- Re (0001)/1L PdS2: ML-r2SCAN+rVV10 with HSE06 band edges (remark: this method failed a lab check) n-type Schottky barrier height 0.92 eV
- PtTe/1L MoSSe (Se side down): ML-r2SCAN+rVV10 with HSE06 band edges (remark: this method failed a lab check) n-type Schottky barrier height 1.17 eV
- Ta (111)/1L ZrS3: ML-r2SCAN+rVV10 with HSE06 band edges (remark: this method failed a lab check) n-type Schottky barrier height -0.03 eV
- Pt3Sn (111)/1L MoSi2N4: ML-r2SCAN+rVV10 with HSE06 band edges (remark: this method failed a lab check) n-type Schottky barrier height 0.95 eV
- Ir (111)/1L SnS: ML-r2SCAN+rVV10 with HSE06 band edges (remark: this method failed a lab check) n-type Schottky barrier height 0.96 eV
- Bi (01-12)/1L MoTe2: ML-r2SCAN+rVV10 with HSE06 band edges (remark: this method failed a lab check) n-type Schottky barrier height 0.51 eV
- ZrSiSe/1L SnSe2: ML-r2SCAN+rVV10 with HSE06 band edges (remark: this method failed a lab check) n-type Schottky barrier height 0.21 eV
- Mo (110)/1L MoSe2: ML-r2SCAN+rVV10 with HSE06 band edges (remark: this method failed a lab check) n-type Schottky barrier height 0.76 eV
- Rh (110)/1L ZrNCl: ML-r2SCAN+rVV10 with HSE06 band edges (remark: this method failed a lab check) n-type Schottky barrier height 0.06 eV
- Pd (110)/1L Bi2Te3: ML-r2SCAN+rVV10 with HSE06 band edges (remark: this method failed a lab check) n-type Schottky barrier height -0.34 eV
- monolayer BiOI on IrO2(110): ML-r2SCAN+rVV10 with HSE06 band edges (remark: this method failed a lab check) n-type Schottky barrier height 0.02 eV
- NbN (100)/1L α-In2Se3 (octahedral In down): ML-r2SCAN+rVV10 with HSE06 band edges (remark: this method failed a lab check) n-type Schottky barrier height -0.41 eV
- Ni (100)/1L PtTe2: ML-r2SCAN+rVV10 with HSE06 band edges (remark: this method failed a lab check) n-type Schottky barrier height 0.99 eV
- monolayer α-In2Se3 (tetrahedral In down) on Al(110): ML-r2SCAN+rVV10 with HSE06 band edges (remark: this method failed a lab check) n-type Schottky barrier height 0.15 eV
- monolayer SnO on TaS2: ML-r2SCAN+rVV10 with HSE06 band edges (remark: this method failed a lab check) n-type Schottky barrier height 3.28 eV
- Ni (111)/1L GaSe: ML-r2SCAN+rVV10 with HSE06 band edges (remark: this method failed a lab check) n-type Schottky barrier height 0.86 eV
- HfN (100)/1L MoS2: ML-r2SCAN+rVV10 with HSE06 band edges (remark: this method failed a lab check) n-type Schottky barrier height 0.32 eV
- AuAl2 (111)/1L PdSe2: ML-r2SCAN+rVV10 with HSE06 band edges (remark: this method failed a lab check) n-type Schottky barrier height 0.93 eV
- monolayer PdSe2 on Cu(110): ML-r2SCAN+rVV10 with HSE06 band edges (remark: this method failed a lab check) n-type Schottky barrier height 0.87 eV
- monolayer BiOCl on Rh(110): ML-r2SCAN+rVV10 with HSE06 band edges (remark: this method failed a lab check) n-type Schottky barrier height -0.22 eV
- NbSe2/1L PtS2: ML-r2SCAN+rVV10 with HSE06 band edges (remark: this method failed a lab check) n-type Schottky barrier height 1.40 eV
- Ga (010)/1L WSi2N4: ML-r2SCAN+rVV10 with HSE06 band edges (remark: this method failed a lab check) n-type Schottky barrier height 1.43 eV
- graphite/1L SnO: ML-r2SCAN+rVV10 with HSE06 band edges (remark: this method failed a lab check) n-type Schottky barrier height 2.38 eV
- Ir (100)/1L WSSe (Se side down): ML-r2SCAN+rVV10 with HSE06 band edges (remark: this method failed a lab check) n-type Schottky barrier height 1.12 eV
- Sb (0001)/1L WS2: ML-r2SCAN+rVV10 with HSE06 band edges (remark: this method failed a lab check) n-type Schottky barrier height 0.40 eV
- In (101)/1L InSe: ML-r2SCAN+rVV10 with HSE06 band edges (remark: this method failed a lab check) n-type Schottky barrier height 0.11 eV
- VN (100)/1L PtSe2: ML-r2SCAN+rVV10 with HSE06 band edges (remark: this method failed a lab check) n-type Schottky barrier height 0.52 eV
- TiSe2/1L MoSe2: ML-r2SCAN+rVV10 with HSE06 band edges (remark: this method failed a lab check) n-type Schottky barrier height 1.54 eV
- Pd (111)/1L HfSe2: ML-r2SCAN+rVV10 with HSE06 band edges (remark: this method failed a lab check) n-type Schottky barrier height 0.40 eV
- Rh (111)/1L BiOBr: ML-r2SCAN+rVV10 with HSE06 band edges (remark: this method failed a lab check) n-type Schottky barrier height -0.33 eV
- Ta2Se/1L PdSe2: ML-r2SCAN+rVV10 with HSE06 band edges (remark: this method failed a lab check) n-type Schottky barrier height 0.60 eV
- IrO2 (110)/1L PtTe2: ML-r2SCAN+rVV10 with HSE06 band edges (remark: this method failed a lab check) n-type Schottky barrier height 0.81 eV